Surrogate-model predictions

According to ML-HSE06, a Co_i interstitial next to a Co atom at an interstitial site in silicon has a binding energy (positive if they attract) (Co_i(0) + Co_i(+1) → Co_i–Co_i(+1)) of 0.2 eV.
According to ML-estimated r2SCAN, Mn(i), q = +3 in litharge-type SnO has a diffusion barrier of 0.68 eV.
At the surrogate HSE06 level, interstitial F next to interstitial Na in α-quartz SiO2 (remark: shallow levels aren't counted) shows a +1/0 thermodynamic level (from VBM) of 0.89 eV.
According to ML-estimated HSE06, boron substituting for zirconium paired with a vacancy on the oxygen site in zircon, ZrSiO4 has a complex binding energy, B_Zr(-1) + v_O(0) → B_Zr–v_O(-1) of 0.67 eV.
According to ML-HSE06, P on N's site next to Sn on Si's site in β-Si3N4 [P63/m] (remark: shallow levels aren't counted) has a 0/-2 level relative to the VBM of 3.98 eV.
At the ML-estimated r2SCAN level, Bi_C bound to a nearest-neighbour C vacancy in charge state +1 in SiC (3C) shows an energy barrier for diffusion (excluding formation) of 6.5 eV.
According to ML-predicted HSE06, substitutional K on the La site and a single O atom replacing Al side by side in rhombohedral perovskite LaAlO3 (remark: shallow levels aren't counted) has a transition level above valence band (-3/-4) of 4.49 eV.
According to ML-estimated HSE06, the first-neighbour pair formed by Te on the O sublattice and Hf at a site normally held by La in hexagonal La2O3 [P-3m1] (remark: shallow levels aren't counted) has a distance of the +7/+5 level below the conduction band of 4.6 eV.
At the ML-HSE06 level, Si substituting for Hf beside C in place of one Hf atom in monoclinic HfO2 (remark: shallow levels aren't counted) shows a 0/-2 thermodynamic level (from VBM) of 4.2 eV.
According to estimated r2SCAN, W in interstitial configuration in charge state +1 in θ-Al2O3 has a kinetic barrier to long-range diffusion of 0.77 eV.
According to estimated HSE06, Ti on the Ge sublattice and one N atom in place of a host O atom side by side in rutile GeO2 [P42/mnm] has a binding energy (positive if they attract) (Fermi level at the valence band's top) of 0.2 eV.
At the ML-r2SCAN level, the +4 state of Si_i in InGaAs2 (ordered zinc-blende) shows an activation energy for migration of 1.42 eV.
According to estimated r2SCAN, vacancy-mediated P_As (V_As partner) [-1] in zinc-blende AlAs has a diffusion barrier of 2.51 eV.
At the ML-estimated HSE06 level, a vacant O site paired with Ta at a site normally held by Hf at nearest-neighbour distance in hafnon (HfSiO4) shows an energy lowering upon pairing, Ta_Hf(0) + v_O(0) → Ta_Hf–v_O(0) of 0.73 eV.
According to ML-predicted HSE06 hybrid DFT, zinc incorporated on the aluminum sublattice complexed with vanadium at an interstitial site in aluminium nitride has a binding energy (positive if they attract) (Fermi level at mid-gap) of 1.55 eV.
According to ML-predicted HSE06, niobium in place of one gallium atom beside substitutional potassium on the gallium sublattice in zinc-blende GaAs has a binding energy (positive if they attract) (K_Ga(-2) + Nb_Ga(0) → K_Ga–Nb_Ga(-2)) of 0.13 eV.